- CaRhAuPd2 (P4/nmm): ML-DFT (r2SCAN) imaginary part of the dielectric constant due to interband transitions at 0.5 eV 70
- interface of In0.4375Ga0.5625P0.1875Sb0.8125 with GaSb, pseudomorphic on InAs(001): ML-HSE06 + SOC predicted Eg(In0.4375Ga0.5625P0.1875Sb0.8125) 0.415 eV
- EuCaB12O8N8 (C2): ML-hybrid DFT (HSE06) max. atomic moment 6.7 Bohr magnetons
- BiCu2Y2 (R-3m): ML-DFT (r2SCAN) imaginary part of the dielectric constant due to interband transitions at 0.75 eV 25.6
- CrO(PtO4) (P4/n), Sm on Pt's site: ML-hybrid DFT (HSE06) (remark: further charges may be stable; 4f levels left out) E_CBM - E(0/−) 1.33 eV
- Rb6Sn5I6F10 (C2/m): ML-r2SCAN+rVV10 cohesive energy (E_coh) 3.60 eV atom⁻¹
- W3Tb2O12 (Pbcn): ML-DFT (r2SCAN) (remark: 4f moments left out) total magnetic moment per atom 0.000 μ_B/atom
- Ta2Hf4Ge3C3 (C2/c): ML-DFT (r2SCAN) largest intraband plasma frequency 4.97 eV
- GaTaIr2 (I4/mmm): ML-DFT (r2SCAN) K 273 GPa
- Pt3PdY2O4 (P-4m2): ML-DFT (r2SCAN) imaginary part of the dielectric constant due to interband transitions at 0.5 eV 16.2
- Ag3K2NaSb2 (R-3m): ML-r2SCAN+rVV10 shifted to the HSE06 gap predicted optical absorption onset relative to Eg 0.067 eV
- LiCl (Fm-3m): ML-r2SCAN+rVV10 and r2SCAN mean longitudinal optical phonon energy 51.2 meV
- Pbcn V2C(010) on Fm-3m Mg2Si(111): ML-r2SCAN+rVV10 with HSE06 band edges (remark: this method failed a lab check) EF − Ev at the interface 0.52 eV
- Pt3Ag2CaBa2Rb (P1): ML-DFT (r2SCAN) 33 component of the elastic stiffness tensor in Voigt notation 57 GPa
- Ag6Rh2Mn (P-3m1): ML-DFT (r2SCAN) wavelength at the reflectance minimum 485 nm
- amorphous Ti44Ni32Al24: ML-DFT (r2SCAN) (remark: a learned potential made the glass) mean bond distance 2.737 angstrom